ML-r2SCAN with HSE06 band edges gives ZrIr3 on H-terminated diamond(100) (remark: this method failed a lab check) an electron barrier of 4.4 eV. ML-r2SCAN with HSE06 band edges predicts that WB on ZnO(000-1) (remark: this method failed a lab check) has an electron barrier of -0.2 eV. ML-r2SCAN with HSE06 band edges gives YZn12 on diamond(100) (remark: this method failed a lab check) an electron barrier of 4.6 eV. ML-r2SCAN with HSE06 band edges gives LaPt2 on AlP(001) (remark: this method failed a lab check) an electron barrier of 0.6 eV. ML-r2SCAN with HSE06 band edges gives Ti5Ge3 on Si(100), with In segregation (remark: this method failed a lab check) an electron barrier of 0.3 eV. ML-r2SCAN with HSE06 band edges gives Ca5Ge3 on c-BN(110) (remark: this method failed a lab check) an electron barrier of 2.1 eV. ML-r2SCAN with HSE06 band edges gives W5Si3 on Si(111), with As segregation (remark: this method failed a lab check) an electron barrier of 0.4 eV. ML-r2SCAN with HSE06 band edges gives VNi3 on BeTe(001) (remark: this method failed a lab check) an electron barrier of 2.2 eV. ML-r2SCAN with HSE06 band edges gives Er5Si3 on InGaP2(001) (remark: this method failed a lab check; 4f levels left out) an electron barrier of 0.5 eV. ML-r2SCAN with HSE06 band edges gives Ti3Ir on ZnO(000-1) (remark: this method failed a lab check) an electron barrier of 0.0 eV. ML-r2SCAN with HSE06 band edges gives ReB2 on c-BN(001) (remark: this method failed a lab check) an electron barrier of 2.9 eV. ML-r2SCAN with HSE06 band edges predicts that ScPd3 on AlGaSb2(001) (remark: this method failed a lab check) has an electron barrier of 0.4 eV.